crystal & space group & case & functional & remark & formation energy with Fermi level in mid gap [eV] \\
\hline
AlN & P4$_{2}$/mnm, #136 & Cr incorporated on the Al sublattice (CrAl), in the growth limit that most favours this defect & ML-r2SCAN with HSE06 band edges & further charges may be stable & 1.56 \\